Estimates for ideal, clean interfaces

According to estimated r²SCAN+rVV10, a CdS(100) [F-43m]/BaGeO3(001) [P2_12_12_1] stack has a work of separation of 0.75 J/m².
According to estimated r²SCAN+rVV10, a ScNbO4(110) [P2/c]/Ar(100) [Fm-3m] stack has a work of separation of 0.16 J/m².
According to estimated r²SCAN+rVV10, I4/mcm Ir3Si(101) on Pnma NdGaO3(110) (remark: this method failed a lab check: work of separation) has a work of separation of 1.9 J/m².
According to estimated r²SCAN+rVV10, the In(101)/SnO2-terminated BaSnO3(001) interface (remark: this method failed a lab check: a work of adhesion's change between two substrates) has a work of separation of 1.15 J/m².